Estimated by a model fitted to DFT

| Formula | Space group | Case | Functional | Result |
|---|---|---|---|---|
| α-Al2O3 | - | nearest-neighbour configuration of Be substituting for Al and Ta at a site normally held by Al | ML-estimated HSE06 | binding energy of the pair in charge state +2 0.44 eV |
| β-Ga2O3 | C2/m | complex of substitutional Ge on the Ga site and substitutional As on the O site at nearest-neighbour separation | surrogate HSE06 | binding energy (positive if they attract) (As_O(0) + Ge_Ga(+1) → As_O–Ge_Ga(+1)) 0.18 eV |